Output of a DFT surrogate for possibly hypothetical materials (not calculations)

ML-RPBE run on Sc3Ir4Zn(211) slab (Im-3m, no. 229) finished: OH adsorption energy using the revised PBE functional of Hammer, Hansen and Nørskov = -1.29 eV
ML-RPBE run on La9Cr2Ti4N18 (C2/m), (001) surface finished: DFT-RPBE adsorption energy E_ads of C = 2.93 eV
ML-RPBE run on strontium monosilicide(130) slab (Cmcm, no. 63) finished: DFT-RPBE adsorption energy E_ads of Cl = -2.30 eV
ML-r2SCAN meta-GGA run on ThO2 (P42/mnm), (110) surface finished: r2SCAN E_ad(COOH) = 0.03 eV
ML-r2SCAN meta-GGA run on HoNi4Ag(20-21) slab (P63/mmc, no. 194) finished: r2SCAN E_ad(NH3) = -1.09 eV
ML-RPBE run on Pt5GaAs (P4/mmm), (110) surface finished: CH3 adsorption energy using the revised PBE functional of Hammer, Hansen and Nørskov = 0.67 eV
an ML model of the study of adsorption in HSE06 (starting from r²SCAN+rVV10's structures) run on Fe4RuPt(112) slab (I41/acd, no. 142) finished: HSE06 adsorption energy of S = -2.36 eV
ML-RPBE run on In5Tl(111) slab (Cmmm, no. 65) finished: CO adsorption energy using the revised PBE functional of Hammer, Hansen and Nørskov = 0.01 eV
ML-r2SCAN meta-GGA run on Ti2NbFe3(10-10) slab (P63/mmc, no. 194) finished: r²SCAN adsorption energy of H = -1.09 eV
an ML model of the study of adsorption in HSE06+D4 (starting from r²SCAN's structures) run on Bi3Ga5O12(110) slab (Ia-3d, no. 230) finished: E_ads of CO (HSE06+D4) = -0.75 eV
ML-RPBE run on Sc5CoBi2(010) slab (Pbam, no. 55) finished: DFT-RPBE adsorption energy E_ads of N = -2.35 eV
ML-r2SCAN meta-GGA run on TlNiAsO4 (R-3), (11-23) surface finished: r2SCAN E_ad(CH3) = 0.99 eV
ML-r2SCAN meta-GGA run on Hf5Au2C3 (R-3m), (0001) surface finished: r2SCAN E_ad(CO) = -3.29 eV
ML-r2SCAN meta-GGA run on PtGa2(111) slab (Fm-3m, no. 225) finished: r²SCAN adsorption energy of Cl = -1.00 eV
ML-r2SCAN meta-GGA run on Pd3PtIn4(100) slab (Im-3m, no. 229) finished: r²SCAN adsorption energy of S = -1.14 eV
ML-r2SCAN meta-GGA run on NiIr3(001) slab (Cmcm, no. 63) finished: r²SCAN adsorption energy of H = -0.67 eV
ML-RPBE run on Zr4NiSi(100) slab (I422, no. 97) finished: DFT-RPBE adsorption energy E_ads of H = -0.92 eV
ML-r2SCAN meta-GGA run on CaAu5P(111) slab (P4/mmm, no. 123) finished: r²SCAN adsorption energy of F = -1.17 eV
an ML model of the study of adsorption in HSE06+D4 (starting from r²SCAN's structures) run on Ni3Pd(111) slab (Pm-3m, no. 221) finished: E_ads of OH (HSE06+D4) = -0.19 eV
ML-RPBE run on NiPdAl2(110) slab (Pmc21, no. 26) finished: DFT-RPBE adsorption energy E_ads of H = -0.26 eV
ML-RPBE run on LuNiIn2(010) slab (Cmcm, no. 63) finished: DFT-RPBE adsorption energy E_ads of H = -0.10 eV
ML-RPBE run on Cs2HgHfTe4 (I-42m), (001) surface finished: DFT-RPBE adsorption energy E_ads of H = 1.34 eV
ML-r2SCAN meta-GGA run on U2Pd2In(210) slab (P4/mbm, no. 127) finished: r²SCAN adsorption energy of S = -2.75 eV
an ML model of the study of adsorption in HSE06+D4 (starting from r²SCAN's structures) run on ZnNiO2(01-18) slab (R-3m, no. 166) finished: E_ads of NH3 (HSE06+D4) = -0.82 eV